Estimates for ideal, clean interfaces

hexagonal NbSi2(10-10)/fcc Pd(110) was studied in estimated r²SCAN+rVV10, where its ideal work of separation equals 5.1 J m⁻².
I4/mcm CoSn2(110) on Fm-3m NaCl(100) was studied in estimated r²SCAN+rVV10 (remark: this method failed a lab check: work of separation), where its ideal work of separation equals 0.2 J m⁻².
P4/mmm FePd(101) on Pm-3m HfIr3(100) was studied in estimated r²SCAN+rVV10, where its ideal work of separation equals 4.3 J m⁻².
P63/mmc V2AlC(0001) on Pm-3m SmRh(110) was studied in estimated r²SCAN+rVV10, where its ideal work of separation equals 3.7 J m⁻².
Within estimated r²SCAN+rVV10, La(001) in contact with Ti-terminated Ti2GaC(0001) (211 MAX type) (remark: this method has passed no lab check, and failed one on pairs that react) is found to have an ideal work of separation of 2.6 J m⁻².
Within estimated r²SCAN+rVV10, rhombohedral KLaTe2(10-11)/cubic PbS(110) is found to have an ideal work of separation of 0.4 J m⁻².
hexagonal MgB2(10-10)/cubic Rb2Te(111) was studied in estimated r²SCAN+rVV10 (remark: this method failed a lab check: work of separation), where its ideal work of separation equals 0.7 J m⁻².
R-3c LaCuO3(11-20) on Pnma MoO3(100) was studied in estimated r²SCAN+rVV10 (remark: this method failed a lab check: work of separation), where its ideal work of separation equals 0.3 J m⁻².
hexagonal YCu5(0001)/PuBr3-type DyCl3(010) was studied in estimated r²SCAN+rVV10 (remark: this method failed a lab check: work of separation), where its ideal work of separation equals 0.9 J m⁻².
bcc Nb(100)/tetragonal Th2N2Te(103) was studied in estimated r²SCAN+rVV10 (remark: this method failed a lab check: work of separation), where its ideal work of separation equals 2.1 J m⁻².
Within estimated r²SCAN+rVV10, P63/mmc Mo2GaC(10-10) on Ibam Ba2ZnBi2(011) (remark: this method failed a lab check: work of separation) is found to have an ideal work of separation of 1.1 J m⁻².
Within estimated r²SCAN+rVV10, P42/mnm CoGa3(100) on Im-3m Li(110) is found to have an ideal work of separation of 2 J m⁻².
Within estimated r²SCAN+rVV10, bcc Mo(100)/tetragonal BaS3(001) (remark: this method failed a lab check: work of separation) is found to have an ideal work of separation of 3.4 J m⁻².
P63/mmc Pt2B(0001) on Pm-3m Ni3Si(100) was studied in estimated r²SCAN+rVV10, where its ideal work of separation equals 4.5 J m⁻².
P6/mmm SrPd5(10-10) on Fm-3m Ni(100) was studied in estimated r²SCAN+rVV10, where its ideal work of separation equals 3.4 J m⁻².
Within estimated r²SCAN+rVV10, δ-Ni2Si(100)/AlB2-type YSi2(10-11) is found to have an ideal work of separation of 3.1 J m⁻².
cubic LaNi2(100)/NaTl-type LiGa(111) was studied in estimated r²SCAN+rVV10, where its ideal work of separation equals 1.8 J m⁻².
Within estimated r²SCAN+rVV10, I41/amd Mo2N(101) on P63/mmc CuAlO2(11-20) (remark: this method failed a lab check: work of separation) is found to have an ideal work of separation of 2.2 J m⁻².
Within estimated r²SCAN+rVV10, tetragonal SnO2(100)/orthorhombic Ag2GeS3(100) is found to have an ideal work of separation of 0.3 J m⁻².
trigonal Ti6O(10-10)/WC-type ZrTe(10-10) was studied in estimated r²SCAN+rVV10, where its ideal work of separation equals 2 J m⁻².
Be(0001) on CoSi2(111) (fluorite structure) was studied in estimated r²SCAN+rVV10 (remark: this method has passed no lab check, and failed one on pairs that react), where its ideal work of separation equals 2.6 J m⁻².
Within estimated r²SCAN+rVV10, η′-Cu6Sn5(001)/hexagonal InN(10-10) (remark: this method failed a lab check: work of separation) is found to have an ideal work of separation of 2.1 J m⁻².
P63/mmc Os(10-11) on Cmcm CaAg(001) was studied in estimated r²SCAN+rVV10, where its ideal work of separation equals 2.9 J m⁻².
Within estimated r²SCAN+rVV10, cubic CoAl(110)/hexagonal V2AlC(0001) is found to have an ideal work of separation of 5 J m⁻².
Within estimated r²SCAN+rVV10, bcc Ta(110)/trigonal CaZn2P2(10-11) (remark: this method failed a lab check: work of separation) is found to have an ideal work of separation of 2.1 J m⁻².
orthorhombic NiGe(001)/cubic ZrRu(110) was studied in estimated r²SCAN+rVV10, where its ideal work of separation equals 3.5 J m⁻².
Within estimated r²SCAN+rVV10, orthorhombic Ca3VN3(001)/trigonal BeF2(10-11) is found to have an ideal work of separation of 1.3 J m⁻².
Cu(001) in contact with BaO(110) (rock salt type) was studied in estimated r²SCAN+rVV10 (remark: this method failed a lab check: a work of adhesion's change between two substrates), where its ideal work of separation equals 1.1 J m⁻².
PbFCl-type LaSF(001)/tetragonal LaCuOS(102) was studied in estimated r²SCAN+rVV10, where its ideal work of separation equals 1 J m⁻².
Within estimated r²SCAN+rVV10, pyroxene-type BiGaO3(100)/cubic CsH(100) is found to have an ideal work of separation of 0.7 J m⁻².
Within estimated r²SCAN+rVV10, hexagonal ZrNi3(10-10)/tetragonal AgAlS2(101) (remark: this method failed a lab check: work of separation) is found to have an ideal work of separation of 2.1 J m⁻².
P6/mmm ScB2(11-20) on P2/c GdTaO4(001) was studied in estimated r²SCAN+rVV10 (remark: this method failed a lab check: work of separation), where its ideal work of separation equals 1.9 J m⁻².